# Values estimated by a neural network

We ran ML-r2SCAN meta-GGA on a Cl_O center in ZrO2 [P21/c, no. 14] (remark: further charges may be stable) and found that its (0/−1) CTL above the VBM is 4.97 eV.

When a Li_Mg center in cubic Mg2Si is calculated with ML-r²SCAN with HSE06 band edges (remark: further charges may be stable), the (0/−1) CTL above the VBM is 0.01 eV.

We ran ML-r²SCAN with HSE06 band edges on O vacancy in Tl2UO2(TeO3)2 [P21/c] (remark: further charges may be stable) and found that its (0/−1) CTL above the VBM is 2.63 eV.

We ran ML-r²SCAN with HSE06 band edges on a Ti_Cs center in Cs2TiS3 [P21/c, no. 14] (remark: further charges may be stable) and found that its (0/−1) CTL above the VBM is 2.46 eV.